Estimates, from a fitted model

compound | ML-estimated band-gap energy [electronvolts]
K2S6V6, 0.26
NaDy0.5Yb0.5S2 [R-3m], 2.69
HgCuO2, 1.58
Zn1.9Cd1.1P2, 1.06
CsNa2Li4B7S14, 3.42
Ge3H9N, 4.77
Tb2GeO4, 3.54
LiMgP0.9V0.1O4, 4.39
SrCdO2, 3.00
NaAl0.18In2.82Se5, 2.23
Cd2In2S5, 2.50
Sr2InAsO6, 3.93
Cr4Rb4TiHg2O12, 2.19
Cd0.99Be0.01O, 2.45
Rb2SiSe3, 2.71
Ba8.007Ge2.043Bi7.949Se22.8Fe1.2, 0.67